Calculated results with some random noise added

Within approximate HSE06, the P-on-C substitution in the first coordination shell of B occupying one Si site in 4H-SiC (remark: B_Si–P_C(0) can rearrange into a lower defect) is found to have a binding energy at E_F = the conduction band's bottom of 1.65 eV. Within approximate HSE06, a nearest-neighbor pair of an yttrium atom occupying a hafnium site and substitutional nitrogen on the oxygen sublattice in m-HfO2 (remark: the host may rearrange around N_O–Y_Hf(+5); N_O–Y_Hf(+5) may not be converged; the host may rearrange around N_O(+6); N_O(+6) may not be converged; the host may rearrange around Y_Hf(+1)) is found to have a binding energy for E_F pinned at the host's own trapped hole's level of 1.19 eV.